| Formula | Symmetry | Method | Predicted SOC-corrected band gap [eV] |
|---|---|---|---|
| Hf4Mg6In3Sb3Rh2 | Pbcm | ML-HSE06 | 0.02 |
| Cr7PtSe5 | Cmcm | ML-HSE06 | 0.07 |
| NaPb2LaCl8 | P2/m | ML-HSE06 | 4.02 |
| K3AsO4 | Pnma | ML-HSE06 | 5.50 |
| K3RbTl8Cd4F20 | Immm | ML-r2SCAN | 3.56 |
| Y3ScSn2C | Immm | ML-r2SCAN | 0.00 |
| CaBe3Ru2Pt5Rh3 | Amm2 | ML-r2SCAN | 0.00 |
| NaInCl2 | R3m | ML-r2SCAN+rVV10 | 2.63 |